# A fitted model's guesses for possibly hypothetical materials (not calculations)

rhombohedral Tm2Tl4Te2Se11 in R3m, rhombohedral was studied in ML-r2SCAN+rVV10 (remark: without LO-TO splitting), where its highest phonon wavenumber at q = 0 (without LO–TO splitting) equals 229 cm⁻¹.
triclinic Ca12As3P4N in P-1, triclinic was studied in ML-r2SCAN+rVV10 (remark: without LO-TO splitting), where its highest phonon wavenumber at q = 0 (without LO–TO splitting) equals 407 cm⁻¹.
rhombohedral Na3MnRh3S8 in R-3m, rhombohedral was studied in ML-r2SCAN meta-GGA (remark: without LO-TO splitting), where its highest phonon wavenumber at q = 0 (without LO–TO splitting) equals 341 cm⁻¹.
orthorhombic C10H8Cl2SnN2 in Pban, orthorhombic was studied in ML-r2SCAN+rVV10 (remark: without LO-TO splitting), where its highest phonon wavenumber at q = 0 (without LO–TO splitting) equals 3252 cm⁻¹.
monoclinic Ba3Ge4P6 in P2_1/m, monoclinic was studied in ML-r2SCAN meta-GGA (remark: without LO-TO splitting), where its highest phonon wavenumber at q = 0 (without LO–TO splitting) equals 389 cm⁻¹.
monoclinic magnesium dimolybdate in P2_1/c, monoclinic was studied in ML-HSE06 hybrid DFT (remark: without LO-TO splitting), where its highest phonon wavenumber at q = 0 (without LO–TO splitting) equals 1039 cm⁻¹.
Within ML-r2SCAN meta-GGA, orthorhombic Ca3(ScO3)2 in Pnnm, orthorhombic (remark: without LO-TO splitting) is found to have a highest phonon wavenumber at q = 0 (without LO–TO splitting) of 673 cm⁻¹.
Within ML-r2SCAN+U, triclinic Sr2Cu2NiF12 in P-1, triclinic (remark: without LO-TO splitting) is found to have a highest phonon wavenumber at q = 0 (without LO–TO splitting) of 578 cm⁻¹.